Machine-learning estimates, not calculations

With surrogate r2SCAN+rVV10, we obtain for orthorhombic Pd3Te2(010) grown on tetragonal Nb5Se4(110) a separation work of 1.4 J/m^2. With surrogate r2SCAN+rVV10, we obtain for cubic Rb2S(110) grown on orthorhombic CaTiO3(010) a separation work of 0.6 J/m^2. Calculations on Fm-3m Ni(100) on Pm-3m CsBr(100) with surrogate r2SCAN+rVV10 (remark: this method failed a lab check: work of separation) yield a separation work of 0.6 J/m^2. With surrogate r2SCAN+rVV10, we obtain for tetragonal Co2B(101) grown on orthorhombic YGe3(010) a separation work of 3.7 J/m^2.